{"formula": "WNi4 on top of Si(111)", "xc": "ML-DFT (r2SCAN)", "interface energy [J/m²]": -0.8}
{"formula": "glassy Hf-Ba-O-N (cation ratio Hf:Ba = 66:34, N/(N+O) = 0.41)", "xc": "ML-r2SCAN+rVV10", "remark": "a learned potential made the glass", "formation energy [eV/atom]": -2.7}
{"formula": "glassy Y-Si-Ti-O-N (cation ratio Y:Si:Ti = 53:31:16, N/(N+O) = 0.37)", "xc": "ML-hybrid DFT (HSE06)", "remark": "a learned potential made the glass", "estimated gap with tail states [eV]": 3.5}
{"formula": "glassy PSiTeOx (P:Si:Te = 50:28:22)", "xc": "ML-DFT (r2SCAN)", "remark": "a learned potential made the glass", "static dielectric constant": 8}
{"formula": "Ta5NO", "sg": "I4mm", "xc": "ML-DFT-PBEsol", "phonon-limited resistivity at 300 K [μΩ cm]": 24}
{"formula": "Ni(001)/LiYF4(112) (scheelite structure) interface", "xc": "ML-r2SCAN+rVV10", "remark": "this method failed a lab check", "work of separation [J/m²]": 0.7}
{"formula": "LiGaS2", "sg": "P3", "case": "Li vacancy", "xc": "ML-hybrid DFT (HSE06)", "remark": "further charges may be stable", "transition level above valence band (0/-1) [eV]": 0.7}
{"formula": "Sn5Ni3Sb", "sg": "P2/m", "xc": "ML-DFT (r2SCAN)", "bulk modulus [GPa]": 90}
{"formula": "Ba2NiO3H", "sg": "I4mm", "xc": "ML-DFT (r2SCAN)", "estimated band gap [eV]": 0.1}
{"formula": "a-YO1.09N0.27/Ge stack", "xc": "ML-r2SCAN with hybrid band edges", "remark": "a learned potential made the glass; this method failed a lab check", "electron barrier [eV]": 1.8}
{"formula": "SiB4O8", "sg": "C2", "xc": "ML-DFT (r2SCAN)", "hole mass [m_e]": 4}
{"formula": "NiBi2TeO8", "sg": "Cmmm", "case": "Bi–Ni antisite pair, charge: 0", "xc": "ML-r2SCAN+U", "energy to exchange two nearby atoms [eV]": 0.8}